ML-r2SCAN meta-GGA gives Rh4IrPt3 (space group C2/m) a plasmonic FOM (−Re ε/Im ε) at 633 nm of 1.23.
ML-r2SCAN meta-GGA predicts that Ag14NSn (space group P-6m2) has a plasmonic FOM (−Re ε/Im ε) at 633 nm of 1.38.
ML-r2SCAN meta-GGA gives Sr2Ir4GaSb3 (space group P-4m2) a plasmonic FOM (−Re ε/Im ε) at 633 nm of 0.20.
ML-r2SCAN+rVV10 gives Cs3K (space group P6_3/mmc) a plasmonic FOM (−Re ε/Im ε) at 633 nm of 2.35.
ML-r2SCAN meta-GGA gives L21 TmAg2In a plasmonic FOM (−Re ε/Im ε) at 633 nm of 0.17.
ML-r2SCAN meta-GGA gives Pd6Cu5Bi (space group Cmmm) a plasmonic FOM (−Re ε/Im ε) at 633 nm of 0.43.
ML-r2SCAN meta-GGA gives Mg2In2Fe3 (space group Cmmm) a plasmonic FOM (−Re ε/Im ε) at 633 nm of 0.30.
ML-r2SCAN meta-GGA predicts that TmAg2Ca (space group Fm-3m) has a plasmonic FOM (−Re ε/Im ε) at 633 nm of 0.97.
ML-r2SCAN meta-GGA predicts that Mg15Zn7GaCu (space group I4cm) has a plasmonic FOM (−Re ε/Im ε) at 633 nm of 1.97.
ML-r2SCAN meta-GGA predicts that AuZnSi (space group P2_1/c) has a plasmonic FOM (−Re ε/Im ε) at 633 nm of 0.07.
ML-r2SCAN meta-GGA predicts that Sc3Ni2Zn7 (space group R-3m) has a plasmonic FOM (−Re ε/Im ε) at 633 nm of 0.37.
ML-r2SCAN meta-GGA gives W7ReSi4 (space group P4mm) a plasmonic FOM (−Re ε/Im ε) at 633 nm of 0.00.